Properties predicted by machine learning for known or invented materials (not simulated directly).

glassy silicon tantalum strontium oxide (Ta/(Si+Ta+Sr) = 0.29, Sr/(Si+Ta+Sr) = 0.05) was studied in ML-r2SCAN (remark: a learned potential made the glass), where its formation energy equals -2.95 eV/atom.

glassy SiTiTaON (28.6 at.% Si, 3.1 at.% Ti, 2.4 at.% Ta, 59.4 at.% O and 6.6 at.% N) was studied in ML-r2SCAN (remark: a learned potential made the glass), where its formation energy equals -2.70 eV/atom.

glassy SiAlON (32.6 at.% Si, 4.4 at.% Al, 45.4 at.% O and 17.6 at.% N) was studied in ML-r2SCAN (remark: a learned potential made the glass), where its formation energy equals -2.31 eV/atom.

Within ML-r2SCAN, glassy magnesium aluminum tantalum oxide (Al/(Mg+Al+Ta) = 0.42, Ta/(Mg+Al+Ta) = 0.13) (remark: a learned potential made the glass) is found to have a formation energy of -3.00 eV/atom.

glassy aluminum silicon lanthanum oxide (Si/(Al+Si+La) = 0.28, La/(Al+Si+La) = 0.12) was studied in ML-r2SCAN (remark: a learned potential made the glass), where its formation energy equals -3.15 eV/atom.

Within ML-r2SCAN, glassy silicon scandium oxide (Sc/(Si+Sc) = 0.38) (remark: a learned potential made the glass) is found to have a formation energy of -3.17 eV/atom.

Within ML-r2SCAN+D3, glassy Se-Ge-S (26 at.% Ge and 17 at.% S, balance Se) (remark: a learned potential made the glass) is found to have a formation energy of -0.16 eV/atom.

Within ML-r2SCAN, glassy Si-Ti-O (cation ratio Si:Ti = 86:14) (remark: a learned potential made the glass) is found to have a formation energy of -2.94 eV/atom.